# Output of a DFT surrogate for materials that may not exist (not simulated directly)

Calculations on hexagonal Ac-Pt-Pb compound AcPtPb (P-62m) with ML-r2SCAN meta-GGA yield a daylight through a 10 nm film of 23.9 %. Calculations on triclinic ZrScMn2Cu2Mo12 (P1) with ML-r2SCAN meta-GGA yield a daylight through a 10 nm film of 14.0 %. With ML-r2SCAN meta-GGA, we obtain for Mg3F4 (R-3m) a daylight through a 10 nm film of 80.5 %. Calculations on hexagonal zinc rhenium silicide (ZnReSi) (P-62m) with ML-r2SCAN meta-GGA yield a daylight through a 10 nm film of 26.6 %. Calculations on tetragonal Sr-Ca-In-Pd compound SrCaInPd3 (P4/mmm) with ML-r2SCAN meta-GGA yield a daylight through a 10 nm film of 42.3 %. With ML-r2SCAN meta-GGA, we obtain for LaCoGe (P4/nmm) a daylight through a 10 nm film of 29.4 %. With ML-r2SCAN meta-GGA, we obtain for orthorhombic Sc-Pd-Al compound ScPd8Al2 (Ama2) a daylight through a 10 nm film of 24.3 %. Calculations on rhombohedral Ac-Cu-Zn compound Ac3Cu8Zn (R3m) with ML-r2SCAN meta-GGA yield a daylight through a 10 nm film of 24.1 %. Calculations on tetragonal V-Cu-Al compound VCu5Al2 (P4/mmm) with ML-r2SCAN meta-GGA yield a daylight through a 10 nm film of 21.3 %. Calculations on hexagonal Ni-Ir compound NiIr3 (P-6m2) with ML-r2SCAN meta-GGA yield a daylight through a 10 nm film of 11.5 %. Calculations on monoclinic Zr4Ge3Si (P2_1/m) with ML-r2SCAN meta-GGA yield a daylight through a 10 nm film of 27.0 %. Calculations on cubic chromium gallium germanide (CrGaGe) (F-43m) with ML-r2SCAN meta-GGA yield a daylight through a 10 nm film of 20.6 %. With ML-r2SCAN meta-GGA, we obtain for orthorhombic Zr10Ga5Se6S9 (Pmm2) a daylight through a 10 nm film of 35.0 %. With ML-r2SCAN meta-GGA, we obtain for hexagonal samarium indium silicide (SmInSi) (P6_3/mmc) a daylight through a 10 nm film of 23.9 %. Calculations on monoclinic CaPr3YPd15Au6 (Pm) with ML-r2SCAN meta-GGA yield a daylight through a 10 nm film of 24.0 %. Calculations on orthorhombic Y-Co-Cu compound YCoCu4 (Pmmm) with ML-r2SCAN meta-GGA yield a daylight through a 10 nm film of 25.9 %. With ML-r2SCAN meta-GGA, we obtain for Ba2MgTaS6 (Fm-3m) a daylight through a 10 nm film of 72.2 %. Calculations on orthorhombic Mg-Au-Ni compound Mg3Au2Ni2 (Cmmm) with ML-r2SCAN meta-GGA yield a daylight through a 10 nm film of 25.0 %. Calculations on orthorhombic Ga-Rh-In compound Ga6Rh5In (Immm) with ML-r2SCAN meta-GGA yield a daylight through a 10 nm film of 29.1 %. With ML-r2SCAN meta-GGA, we obtain for Ru3PdIn3Ge2 (P-62m) a daylight through a 10 nm film of 29.0 %. With ML-r2SCAN meta-GGA, we obtain for monoclinic Ca3Nb3AlGa3Sn (C2/m) a daylight through a 10 nm film of 26.4 %. Calculations on tetragonal zirconium thallium antimonide (Zr6TlSb) (P4/mmm) with ML-r2SCAN meta-GGA yield a daylight through a 10 nm film of 23.8 %. With ML-r2SCAN+rVV10, we obtain for tetragonal BrMg5S4 (I4/mmm) a daylight through a 10 nm film of 89 %. With ML-r2SCAN meta-GGA, we obtain for tetragonal nickel tin arsenide (Ni5SnAs2) (I4/mmm) a daylight through a 10 nm film of 28.9 %.